Estimates, from a fitted model

# ML-estimated ionization energy [eV]; ML-estimated mean atomic volume [Å³ per atom]
BaCaSeF, 3.94 25.0
Pm-3m ZrH5K2SnI3, 5.31 24.4
ZrS1.45Se0.55, 6.67 23.3
AgH6NSnF3, 6.54 10.86
Zn1.29Sn0.71N2, 5.70 12.79
Cs3P2I9, 5.58 43.3
Te0.1S0.9, 6.21 25.9
P6_3/mmc GaO, 6.50 14.36
BaLi9Zn2As5, 3.99 18.24
Bi2Br3, 6.10 34.6
NaTmSe2, 5.75 24.9
K3Sb2I9, 5.93 43.7
EuLiAs, 3.07 22.9
LaBWO6, 8.55 12.61
EuTlMoWSe6, 5.12 24.8
Si2H5PbSBrN6, 6.83 13.45
TiO0.25Se0.75S, 6.06 19.76
CO6BaSnCl3, 8.12 19.45
Cs3Sb2I8.28Br0.72, 5.77 45.3
K3AgC4S4Br4, 6.35 26.3
Cs2ZnTiO4, 4.98 19.27
EuBr3, 6.57 30.1
K2Rb2Pb3I6Cl4, 6.32 38.0
ordered BaTe0.75Se0.25, 4.84 40.4